Surrogate-model predictions

monoclinic HfO2 in P21/c, K_i-N_i pair | ML-predicted HSE06 | binding energy for all-neutral constituents 3.6 eV
GaN in P63mc, Nb_Ga + V_Ga complex carrying total charge -1, wurtzite | estimated r2SCAN | migration barrier 2.72 eV
zinc-blende GaAs in F-43m, nearest-neighbor pair of a S_As substitution and a Ge atom occupying a Ga site | ML-estimated HSE06 | binding energy (positive if they attract) (Ge_Ga(+1) + S_As(+1) + 2 e⁻ → Ge_Ga–S_As(0)) 0.26 eV
silicon, vacancy of Si next to interstitial Cu | estimated HSE06 (remark: shallow levels aren't counted) | energy of the +1/0 transition above the valence band top 0.23 eV
c-BN, Fe interstitial next to the O_N substitutional defect | ML-predicted HSE06 | binding energy (positive if they attract) (O_N(0) + Fe_i(0) → O_N–Fe_i(0)) 1.79 eV
tetragonal SrTiO3, tin replacing a strontium atom paired with a potassium atom at an interstitial site | ML-estimated HSE06 | equilibrium binding energy at mid-gap 0.14 eV
Ge, diffusing Ru interstitials carrying total charge +4, diamond-cubic | ML-estimated r2SCAN | migration barrier 1.2 eV
hafnon, HfSiO4, nearest-neighbour configuration of the Zn_Hf substitutional defect and N occupying one O site | estimated HSE06 | pair binding energy at total charge -1 1.58 eV
cubic BAs in F-43m, V_As vacancy next to a Cl interstitial | ML-estimated HSE06 (remark: shallow levels aren't counted) | +1/0 charge-state transition energy above the VBM 0.3 eV
2H-WS2, Li_W-H_i pair | ML-HSE06 | binding energy (positive if they attract) (between neutral defects) 2.45 eV
ZnS in F-43m, vacancy-mediated N_S (V_S partner), q = -1, zinc-blende | ML-HSE06 | migration barrier 2.74 eV
zinc-blende SiGe in F-43m, H on Ge's site next to Li on Si's site, an ordered alloy | ML-estimated HSE06 | Fermi-level-dependent binding energy at the conduction band's bottom 0.29 eV